* ScPtSi2 in #63: ML-DFT-r2SCAN ratio of bulk modulus to shear modulus 2.65
* In4CoCr3O12 in #194: ML-r²SCAN+U ratio of bulk modulus to shear modulus 2.24
* Au2MgWO6 in C2/m: ML-DFT-r2SCAN ratio of bulk modulus to shear modulus 2.48
* Y4Cu2AuZn in R-3m: ML-DFT-r2SCAN ratio of bulk modulus to shear modulus 2.21